Estimates, from a fitted model

compound | ML-estimated Debye temperature [K]
Rh1.08Ge0.8Si0.2, 337
InAlO3, 605
Ag1.5N3.5Pb2O6, 172
ZrTaTi, 183
Ru8Fe41, 444
PtBi3, 138
Ca3SmRhO6, 462
Mg2Rh3S2 [C2/m], 340
Ba0.42Ni4Sb10.3Sn1.7 [Im-3], 255
Ta3Bi3Pd3Ru, 170
K2Mn2Sb2O [I4/mmm], 201
Ba0.4Ca0.6Pb3 [P63/mmc], 131
LaCoGa2, 268
NiPSe0.25S2.75, 238
Lu3Al2Ir6, 252
LaNiN2, 407